CaSnO3/LaGaO3 heterostructure grown on GdScO3(001); an ML model of a dielectric-dependent hybrid with spin–orbit coupling (remark: this method failed a lab check); conduction band offset E_c(LaGaO3) − E_c(CaSnO3): 1.41 eV
BaB2S4 (P21/c, #14), silicon substituting for boron (Si_B), at the allowed chemical potentials that minimize its formation energy; ML-r²SCAN with HSE06 band edges (remark: further charges may be stable); formation energy (E_F = E_g/2): 1.29 eV